InZn$_{2}$V (P4/mmm) was studied in ML-r²SCAN, where its formation energy equals -0.06 eV/atom.
IrAgO$_{3}$ (Fd-3m) was studied in ML-GGA-PBEsol, where its formation energy equals -0.56 eV/atom.
PbTi$_{3}$Sm$_{4}$O$_{14}$ (R-3m) was studied in ML-r²SCAN, where its formation energy equals -3.30 eV/atom.
Within ML-r²SCAN0, BiCuO2F (Cc) is found to have a formation energy of -1.42 eV/atom.